- orthorhombic CaBr$_{2}$(010) contacted by orthorhombic Y$_{3}$Ge$_{5}$(011): ML-r²SCAN+rVV10 with HSE06 band edges (remark: this method failed a lab check) E$_{c}$ − E$_{F}$ at the interface 2.51 eV
- SmCu2As2 (No. 33): ML-r2SCAN room-temperature resistivity 43.4 uOhm cm
- magnesium calcium zinc nitride (MgCaZnN$_{2}$) (P3m1): ML-r²SCANh formation energy -0.76 eV/atom
- Y3Al2Si2 (Immm), (011) surface: ML-r2SCAN surface energy 1.35 J/m2
- La$_{3}$Te$_{4}$/Si(110) Schottky junction: ML-r²SCAN with HSE06 band edges (remark: this method failed a lab check) E$_{c}$ − E$_{F}$ at the interface 0.40 eV
- fcc Cu(111) on rhombohedral CrI$_{3}$(0001): ML-r²SCAN+rVV10 (remark: this method failed a lab check) work of separation 0.74 J/m2
- glassy LaAsS (atomic ratio La:As:S = 65:3:32): ML-r²SCAN with HSE06's shift (remark: a learned potential made the glass; this method failed a lab check) estimated Tauc band gap 2.56 eV
- glassy Si–Zr–O–N (31.4 at.% Si, 3.9 at.% Zr, 53.1 at.% O and 11.7 at.% N): ML-r²SCAN+rVV10 (remark: a learned potential made the glass) mass density 2.69 g cm⁻³